Output of a DFT surrogate for materials that may not exist.

crystal & functional & remark & W$_{sep}$ [J m⁻²] \\
\hline
ZrMo$_{2}$ (111)/ZnO (0001)A interface & ML-r2SCAN+rVV10 & this method failed a lab check & 4.3 \\
Zr$_{3}$O (0001)/cubic LaAlO$_{3}$ (110) interface & ML-r2SCAN+rVV10 & this method failed a lab check & 2.5 \\
cubic HfO$_{2}$ (110)/Cu$_{2}$WS$_{4}$ (001) interface & ML-r2SCAN+rVV10 & this method failed a lab check & 0.5 \\
Fd-3m LaRh2(111) on P42/mnm MoO2(100) & ML-r2SCAN+rVV10 & this method failed a lab check & 2.5 \\
In (001)/Ca$_{4}$As$_{2}$O (101) interface & ML-r2SCAN+rVV10 & this method failed a lab check & 1.0 \\
BaZrO$_{3}$ (100)/CsPbCl$_{3}$ (100) interface & ML-r2SCAN+rVV10 & this method failed a lab check & 1.1 \\
Rb$_{2}$O (110)/Zr$_{2}$Si (101) interface & ML-r2SCAN+rVV10 & this method failed a lab check & 1.9 \\
I4/mmm La2BiO2(101) on Pnma GdScO3(001) & ML-r2SCAN+rVV10 & this method failed a lab check & 1.3 \\
Pt (111)/MgO (100) interface & ML-r2SCAN+rVV10 & this method failed a lab check & 1.0 \\
Ti$_{5}$Se$_{4}$ (110)/Ti$_{3}$B$_{4}$ (001) interface, coincidence cell 2 & ML-r2SCAN+rVV10 & this method failed a lab check & 1.9 \\
Ta$_{3}$N$_{5}$ (001)/Nb$_{5}$N$_{6}$ (0001) interface & ML-r2SCAN+rVV10 & this method failed a lab check & 2.9 \\
CsAgO (110)/t-ZrO$_{2}$ (001) interface & ML-r2SCAN+rVV10 & this method failed a lab check & 0.5 \\
AlInP$_{2}$ (100) [zincblende (110)]/CuBS$_{2}$ (101) interface & ML-r2SCAN+rVV10 & this method failed a lab check & 1.1 \\
BaSrTi$_{2}$O$_{6}$ (110) [perovskite (100)]/AlInP$_{2}$ (001) [zincblende (100)] interface & ML-r2SCAN+rVV10 & this method failed a lab check & 1.3 \\
hexagonal La (0001)/Al$_{6}$Ge$_{5}$ (10$\bar{1}$1) interface & ML-r2SCAN+rVV10 & this method failed a lab check & 2.4 \\
P6/mmm YCo5(11-21) on Fm-3m CdO(100) & ML-r2SCAN+rVV10 & this method failed a lab check & 2.4 \\
Bi$_{2}$S$_{3}$ (100)/cubic La$_{2}$O$_{3}$ (110) interface & ML-r2SCAN+rVV10 & this method failed a lab check & 0.7 \\
Fm-3m Au(111) on Fm-3m Rb2Se(111) & ML-r2SCAN+rVV10 & this method failed a lab check & 0.5 \\
Cu$_{3}$NbSe$_{4}$ (110)/P (010) interface & ML-r2SCAN+rVV10 & this method failed a lab check & 0.5 \\
Mg (0001)/Sm$_{2}$O$_{2}$Te (103) interface & ML-r2SCAN+rVV10 & this method failed a lab check & 0.8 \\
LaNbO$_{4}$ (010)/InPO$_{4}$ (011) interface & ML-r2SCAN+rVV10 & this method failed a lab check & 1.0 \\
V$_{3}$Sn (110)/CoSi (111) interface & ML-r2SCAN+rVV10 & this method failed a lab check & 5.6 \\
Li (100)/Cu$_{3}$Al (100) interface & ML-r2SCAN+rVV10 & this method failed a lab check & 1.9 \\
Si (110)/Co$_{2}$MnSi (110) interface & ML-r2SCAN+rVV10 & this method failed a lab check & 3.8 \\